Approximate values: calculated results with some random noise added.

Applied to the Hᵢ–O_F center in cubic calcium fluoride (remark: the host may rearrange around O_F(+1)), approximate HSE06 gives the binding energy (positive if they attract) (O_F(+1) + H_i(+1) → O_F–H_i(+2)) as about -0.33 eV.
We report the approximate r²SCAN (VASP, on a learned potential's structure, cutoff ev: 450, mesh ang: 32, semicore: True) segregation energy per defect for a (101̄1) GB in Ru interstitially doped with C at positions 1 and 3 as -0.22 eV.
The table lists the approximate r²SCAN top of the highest hop in which the guest moves for vacancy-mediated Ru diffusion on the W sublattice in tungsten (Im3̄m, bcc) as 1.50 eV.
For Ta migration by the interstitial mechanism in YF3 (Pnma, orthorhombic, charge +2, unpaired electrons: 1), the migration barrier (along [0 1 0]) at the approximate r²SCAN level of theory is 1.54 eV.
For the Al₀.₂₅Ga₀.₇₅N/GaN(0001) heterojunction with an interfacial H interstitial (2.85×10¹⁴ atoms/cm²), the energy relative to the main interface site (as an interstitial, in the interior of GaN) at the approximate r²SCAN level of theory is 0.0 eV.
We consider Fe diffusing interstitially in germanium dioxide (P4₂/mnm, rutile, 3+ charge state, unpaired electrons: 1) (remark: By the program's test, r2SCAN's top is a crossing of two electronic states, and not a smooth saddle; If the spin changes on the way, to 3 unpaired electrons, the barrier in r2SCAN in the smaller cell could be as low as 1.03 eV; If the spin changes on the way, to 5 unpaired electrons, the barrier in r2SCAN could be as low as 0.42 eV; In HSE06 the form with 5 unpaired electrons is 0.19 eV lower, and its own barrier is 0.32 eV), for which the approximate r²SCAN migration barrier (along [0 0 1]) is about 1.83 eV.
Within approximate r²SCAN, the segregation energy (from the interior of Si0.5Ge0.5) for C substituting for Ge or Si at the interface between Si₀.₅Ge₀.₅ and the Ge(001) substrate (0.78×10¹⁴ atoms/cm²) (remark: the alloy is an ordered stand-in) comes to -0.02 eV.
For reference, the approximate HSE06 metastable transition level below conduction band (+1/0) for the P_Ge–Bi_Ge center in germanium-I is about 0.32 eV.
With the approximate HSE06 with spin–orbit coupling functional, the electron barrier from the first layer into the second for In0.75Al0.25As0.5625P0.4375/InP on InP(001) works out to 0.1 eV.
Within the approximate r²SCAN+rVV10 with HSE06 band edges approximation, the electron barrier from the lower sheet into the upper for arsenene on InSe takes the value about 0.10 eV.
For a system consisting of In0.5Ga0.5As/InP on AlAs0.5625Sb0.4375(001), the approximate HSE06 with spin–orbit coupling hole barrier from the first layer into the second is 0.57 eV.
Within approximate HSE06, the binding energy (positive if they attract) (Fermi level at the host's own trapped hole's level) for the Hᵢ–C_O center in monoclinic gallium oxide (remark: C_O–H_i(+5) may not be converged; the host may rearrange around C_O–H_i(+5); C_O(+5) may not be converged) comes to about -1.5 eV.
The value we adopt for the approximate r²SCAN binding energy (positive if they attract) (O_N(0) + v_N(-1) → O_N–v_N(-1)) of the V_N–O_N center in beta-silicon nitride (remark: the host may rearrange around O_N(0)) is 1.7 eV.
For O migration by the vacancy mechanism in BN (P63/mmc, hexagonal, on N's site, paired with a vacancy of N, charge +2) (remark: The guest and the vacancy have formal charges of one sign, so they may repel, and be kept together only by the definition; At the highest saddle the closed shell isn't the lowest electronic state), the upper bound on the migration barrier (in all three dimensions) at the approximate r²SCAN level of theory is 6.57 eV.
At the approximate r²SCAN+rVV10 with HSE06 band edges level, the conduction offset (film less substrate) for Immm K2PtS2(001) on P4/nmm BaHCl(001) is about 1.59 eV.
If approximate HSE06 with spin–orbit coupling is used for In0.1875Ga0.8125As0.5Sb0.5/Al0.875Ga0.125As0.5Sb0.5 on InP(110), the resulting electron barrier from the first layer into the second is 0.57 eV.
Property: upper bound on the migration barrier (within the (0 1 0) plane); system: Au migration by the interstitial mechanism in HfZrO4 (Pc, ordered ferroelectric, charge +3) (remark: r2SCAN's barrier changed by +0.33 eV from the smaller supercell to the larger, so it may not be converged in the cell's size); approximate r²SCAN value: about 1.90 eV.
Q: What is the approximate HSE06 with spin–orbit coupling hole barrier from the first layer into the second for the interface of Al₀.₁₂₅Ga₀.₈₇₅As₀.₇₅Sb₀.₂₅ with In₀.₃₇₅Al₀.₆₂₅As₀.₈₇₅Sb₀.₁₂₅, coherently strained to (001)-oriented InP? A: about 0.43 eV.
